# Predictions of a model fitted to DFT for possibly hypothetical materials (not calculations)

amorphous Si17.3La15.2Ta2.8O64.6 | ML-r²SCAN (remark: a learned potential made the glass) | estimated bandgap energy with band tails included 4.41 eV
Sn (100) bonded to B-terminated AlB2 (10−14) | ML-r2SCAN+rVV10 (remark: this method failed a lab check) | interfacial work of separation 1.35 J m-2
V in Al at 600 K | ML-r²SCAN | free energy of grain boundary segregation -0.22 eV
Cs4ZnBeSn2Se8 (Cc), temperature: 300 | ML-r²SCAN | isotopically pure average lattice thermal conductivity at room temperature (r2SCAN, BTE) 0.33 W/(m K)
amorphous 92SiO$_2$–8WO$_3$ (mol%) | ML-r2SCAN+rVV10 (remark: a learned potential made the glass) | formation energy per atom (E_form) -2.90 eV per atom
ordered SiTe0.25Se1.75(12-3) surface (P2) | ML-r²SCAN | ionization potential (IP) 5.64 eV
SrHfNb4TeO17 (P3m1) | ML-r²SCAN (remark: without LO-TO splitting) | top zone-centre optical mode 979 cm^-1
silver zirconium fluoride Ag2ZrF6 (P-31m) | ML-GW (G0W0@r2SCAN) | estimated bandgap energy 5.91 eV